Surrogate-model predictions

Be(0001) on Si3N4(10−10) (β-silicon nitride structure); estimated r²SCAN+rVV10 (remark: this method failed its lab check); work of separation: 2.07 J/m²
film of P4/mmm NbRu (101) on I4/mmm Tb2O2Te (102); estimated r²SCAN+rVV10 (remark: this method failed a lab check: work of separation); work of separation: 1.76 J/m²
Cmce Ga(001) on C2/m Zn2V2O7(110); estimated r²SCAN+rVV10 (remark: this method failed a lab check: work of separation); work of separation: 0.6 J/m²
film of R-3m Bi3Se4 (0001) on R-3m PdCoO2 (01-15); estimated r²SCAN+rVV10; work of separation: 1.68 J/m²
film of I41/amd TbVO4 (100) on P42/nmc HfO2 (101); estimated r²SCAN+rVV10; work of separation: 1.42 J/m²
film of Fm-3m PtIn2 (111) on Pm-3m Po (100); estimated r²SCAN+rVV10; work of separation: 0.99 J/m²
Im-3m Li(111) on P6/mmm TaB2(0001); estimated r²SCAN+rVV10; work of separation: 3.56 J/m²
P-6m2 TaN(10-10) on P213 RuSi(100); estimated r²SCAN+rVV10 (remark: this method failed a lab check: work of separation); work of separation: 2.6 J/m²
film of P63/mmc Ti (0001) on P63mc ZnS (0001)A; estimated r²SCAN+rVV10 (remark: this method failed a lab check: work of separation); work of separation: 2.47 J/m²
film of Pnma Ir2Si (001) on Fm-3m Cu (110); estimated r²SCAN+rVV10; work of separation: 3.51 J/m²
Fd-3m ZnGa2O4(100) on P4/nmm PrOBr(001); estimated r²SCAN+rVV10; work of separation: 1.12 J/m²
Pm-3m TbHg(100) on Fm-3m SrS(100); estimated r²SCAN+rVV10 (remark: this method failed a lab check: work of separation); work of separation: 0.93 J/m²
film of P-4m2 AlInP2 (100) [zincblende (110)] on Pmc21 ScAlN2 (110) [wurtzite (10-10)]; estimated r²SCAN+rVV10; work of separation: 1.37 J/m²
Fm-3m DyH2(111) on P63/mmc YCuO2(11-20); estimated r²SCAN+rVV10 (remark: this method failed a lab check: work of separation); work of separation: 1.43 J/m²
film of R-3m Pt2Te3 (0001) on P-31m InSiTe3 (0001); estimated r²SCAN+rVV10 (remark: this method failed a lab check: work of separation); work of separation: 0.4 J/m²
film of Ia-3 Dy2O3 (110) on P2/c ScTaO4 (110); estimated r²SCAN+rVV10; work of separation: 2.74 J/m²
film of I4/m Ti5Se4 (110) on Cmcm HfSi2 (021); estimated r²SCAN+rVV10; work of separation: 1.1 J/m²
film of I4/mmm Bi2O2Te (112) on P63mc InN (10-10); estimated r²SCAN+rVV10; work of separation: 1.48 J/m²
film of Pm-3m PrHg (110) on Fm-3m AgCl (110); estimated r²SCAN+rVV10 (remark: this method failed a lab check: work of separation); work of separation: 1.87 J/m²
I4/mmm Ba2ZrO4(001) on Pnma BaCl2(100); estimated r²SCAN+rVV10; work of separation: 0.29 J/m²
film of Fm-3m Al (111) on Fmmm Rb2P3 (111); estimated r²SCAN+rVV10 (remark: this method failed a lab check: work of separation); work of separation: 0.59 J/m²
Os (0001) bonded to LiF (110); estimated r²SCAN+rVV10 (remark: this method failed a lab check: a work of adhesion's change between two substrates); work of separation: 0.7 J/m²
P-3m1 TiTe2(0001) on P4/nmm SnO(001); estimated r²SCAN+rVV10 (remark: this method failed a lab check: work of separation); work of separation: 0.26 J/m²
Sr (001) bonded to B-terminated MgB2 (10−14); estimated r²SCAN+rVV10 (remark: this method has passed no lab check, and failed one on pairs that react); work of separation: 1.67 J/m²
Fm-3m Rh(100) on P6/mmm ZrB2(11-20); estimated r²SCAN+rVV10; work of separation: 5.31 J/m²
film of Immm Ti3B4 (001) on P63/mmc K3Sb (0001); estimated r²SCAN+rVV10 (remark: this method failed a lab check: work of separation); work of separation: 0.74 J/m²
R-3m NaRhO2(0001) on P63mc GaN(0001)A; estimated r²SCAN+rVV10; work of separation: 1.48 J/m²
R-3m KNdS2(10-11) on F-43m ZnS(110); estimated r²SCAN+rVV10; work of separation: 0.33 J/m²
film of Fd-3m HfMo2 (111) on C2/m Ga4GeO8 (20-1); estimated r²SCAN+rVV10 (remark: this method failed a lab check: work of separation); work of separation: 1.56 J/m²
film of P63/mmc Zr (10-10) on P-3m1 ZrS2 (0001); estimated r²SCAN+rVV10 (remark: this method failed a lab check: work of separation); work of separation: 2.36 J/m²
film of F-43m BN (100) on P-1 HfZrO4 (001) [baddeleyite (001)]; estimated r²SCAN+rVV10; work of separation: 4.05 J/m²
film of P63/mmc NiSb (10-10) on I4/mmm Sr2TiO4 (001); estimated r²SCAN+rVV10 (remark: this method failed a lab check: work of separation); work of separation: 0.69 J/m²